| compound | space group | functional | result |
|---|---|---|---|
| Cs2CoI4 | No. 62 | ML-r2SCAN+U+rVV10 | mh 3.3 m0 |
| ordered BaSe0.5S0.5 | No. 194 | ML-r2SCAN+rVV10 | mh 1.04 m0 |
| Cs2ThFCl5 | I4mm | ML-r2SCAN+rVV10 | mh 2.95 m0 |
| BaGe(PO4)2 | No. 166 | ML-DFT (r2SCAN) | mh 2.26 m0 |
| Rb4Y3InO8 | No. 166 | ML-DFT (r2SCAN) | mh 2.26 m0 |
| CsKNaAgI4 | No. 40 | ML-r2SCAN+rVV10 | mh 1.99 m0 |
| K14Cr3Mo3O26 | No. 173 | ML-r2SCAN+U | mh 32 m0 |
| Cs7Rb5Ge3I6Br18 | No. 37 | ML-r2SCAN+rVV10 | mh 2.63 m0 |
| In(HF)2(AsF6)F2 | P21/c | ML-r2SCAN+rVV10 | mh 17.9 m0 |
| C8H11Cl2N3O4 | No. 2 | ML-r2SCAN+rVV10 | mh 8.9 m0 |
| PdCrF6 | No. 42 | ML-r2SCAN+U | mh 5.0 m0 |
| Ba6Pu2Mg3Cr3Si3O27 | No. 88 | ML-r2SCAN+U | mh 23.1 m0 |
| SbCuSBr2 | No. 63 | ML-DFT (r2SCAN) | mh 1.92 m0 |
| NaAlZnFeF10 | C2/c | ML-r2SCAN+U | mh 12.0 m0 |
| Na2GeRuI2Cl8 | No. 15 | ML-r2SCAN+rVV10 | mh 5.0 m0 |
| NbV3(AsO4)6 | No. 1 | ML-r2SCAN+U | mh 21.0 m0 |
| As17H14Se | No. 2 | ML-r2SCAN+rVV10 | mh 2.44 m0 |
| C14H8Cl2O2 | No. 13 | ML-r2SCAN+rVV10 | mh 5.2 m0 |
| SrCu2F6 | C2/m | ML-DFT (r2SCAN) | mh 24.8 m0 |
| ordered Sr0.25Ca0.75O | No. 221 | ML-DFT (r2SCAN) | mh 1.20 m0 |
| K3TaTe2Se2 | No. 62 | ML-r2SCAN+rVV10 | mh 1.23 m0 |
| LuTl2AgO6 | No. 15 | ML-DFT (r2SCAN) | mh 3.3 m0 |
| CaNdNiTaO6 | No. 2 | ML-r2SCAN+U | mh 4.2 m0 |
| Cd3PI2Cl | Pm | ML-HSE06 with spin-orbit coupling where it matters, averaged at 300 K | average hole effective mass (HSE06) 0.53 m0 |
| Ca10Sc3Cu3Tc4Se6O36 | P21 | ML-r2SCAN+U | mh 16.6 m0 |
| BaCaSi2As2O11 | Pc | ML-DFT (r2SCAN) | mh 7.3 m0 |
| ordered Cd0.75Hg0.25SiS3 | No. 62 | ML-r2SCAN+rVV10 | mh 2.57 m0 |
| CrNS2Cl4 | No. 62 | ML-r2SCAN+rVV10 | mh 9.8 m0 |
| BInF6 | No. 148 | ML-r2SCAN+U | mh 11.2 m0 |
| Na2YPrF8 | I-4m2 | ML-DFT (r2SCAN) | mh 5.1 m0 |
| Fr3Rb3Ni4F14 | No. 9 | ML-r2SCAN+U | mh 31.5 m0 |
| NaRb2O2 | No. 62 | ML-DFT (r2SCAN) | mh 9.7 m0 |